* iridium disulfide (space group P4_2/mnm): ML-DFT-r2SCAN total magnetic moment per atom 0.000 μB per atom
* ZrAg4Se4 (space group I-42m): ML-DFT-r2SCAN m_e* in the ab plane 0.31 m0